* Pd(001) on GeO2(100) (rutile structure): ML-r²SCAN+rVV10 (remark: this method failed a lab check) reversible work per unit area to separate the interface into two free surfaces 0.81 J/m²